# Estimates from a network trained on simulations for materials that may not exist

[ML-DFT (r2SCAN)] La7Ga6B2Au4C (P-3): unscreened intraband plasma energy = 2.29 eV
[ML-DFT (r2SCAN)] NiCr2B4 (Immm): 33 component of the elastic stiffness tensor in Voigt notation = 496 GPa